Learned estimates of DFT results (not first-principles results):

compound; space group; method; result
TiAl4Rh5; P4/mmm; ML-r²SCAN; C33 314 GPa
Lu(HF)(TlF4)2F; P21/m; ML-r2SCAN + spin-orbit coupling; spin splitting ΔCB 0.0 meV
Pt6Ga5Si2; P-62m; ML-r²SCAN; density of states at the Fermi level 0.221 per eV per atom
ScVGe; Imma; ML-r²SCAN; C66 71.5 GPa